Source of all values: a machine-learned model estimating the named method's output, not calculations or measurements. Some random noise has been added.

For the Ir (111)/baddeleyite-structured ZrO2 (-111) interface with 4.5e14 atoms/cm² of H (remark: this method failed a lab check: a work of adhesion's change between two substrates), ML-r2SCAN+rVV10 gives the relaxed film-substrate work of separation as 1.31 J/m^2.
What does ML-r2SCAN+rVV10 give for the interfacial work of separation (both surfaces relaxed, impurity retained by the one that binds it more strongly) of the Au (001)/baddeleyite-structured HfO2 (111) boundary decorated with 1.3e15 Ti atoms per square centimetre (remark: this method failed a lab check: a work of adhesion's change between two substrates)? about 2.7 J/m^2.
We consider the Au (001)/Al-ended Nb2AlC (0001) boundary decorated with Cl at a dose of 5.0e14 cm^-2 (remark: not checked against measurements), for which the ML-r2SCAN meta-GGA relaxed work of separation (impurity left on the energetically preferred surface) is 1.09 J/m^2.
For reference, the ML-r2SCAN meta-GGA interfacial work of separation for NiGe (011) coated with Au (111), with S at 1/2 monolayer coverage at the boundary (remark: not checked against measurements) is 0.2 J/m^2.
Within the ML-r2SCAN+rVV10 approximation, the relaxed interfacial work of separation for the Au (111)/Y2SiO5 (-111) stack with N at 2.6 atoms per nm² between the layers (remark: this method failed a lab check: a work of adhesion's change between two substrates) takes the value 0.9 J/m^2.
We report the ML-r2SCAN+rVV10 work of separation (relaxed, with the impurity staying on whichever surface gives the lower energy) for Pt (001) on RuO2 (110) with N at 4.1 atoms per nm² between them (remark: this method has passed no lab check, and failed one on pairs that react) as about 2.15 J/m^2.
ML-r2SCAN+rVV10 | TiN (001)/Ti-ended Ti3SiC2 (0001) with 1.2e15 atoms/cm² of Mg between film and substrate (remark: this method has passed no lab check, and failed one on pairs that react) | separation energy per unit area (after relaxation, impurity kept on the side that minimizes the energy) | about 1.44 J/m^2
In ML-r2SCAN+rVV10, the work of adhesion (energy per area to part the interface into relaxed surfaces, leaving the impurity where the energy is lower) associated with Cu (111) bonded to Al-ended Nb2AlC (0001) with O at a coverage of 0.38 ML in between (remark: this method has passed no lab check, and failed one on pairs that react) is about 2.07 J/m^2.
The ML-r2SCAN meta-GGA prediction for the relaxed film-substrate work of separation of quartz-structured SiO2 (0001) coated with Rh (001), with 0.40 ML of H at the boundary (remark: not checked against measurements) is 0.2 J/m^2.
When the Cu (111)/Ta3N5 (011) interface after the addition of C at 13.4 atoms per nm² (remark: not checked against measurements) is treated with ML-r2SCAN meta-GGA, the relaxed work of separation is about 0.8 J/m^2.
Going by ML-r2SCAN meta-GGA, the work of separation after relaxation for La (111) in contact with B-ended Ta2B (001) across an interface containing 3.0e14 N atoms per square centimetre (remark: not checked against measurements) should be about 2.50 J/m^2.
Result for the Rh (111)-on-KTaO3 (110) interface carrying 10.4 F atoms per square nanometre (remark: this method failed a lab check: a work of adhesion's change between two substrates), ML-r2SCAN+rVV10 level, impurity-modified work of separation: 1.70 J/m^2.
Next is the Pd (001)/SnO2 (110) interface with 0.73 ML of Ti (remark: this method failed a lab check: a work of adhesion's change between two substrates), where ML-r2SCAN+rVV10 puts the relaxed film-substrate work of separation at 3.1 J/m^2.
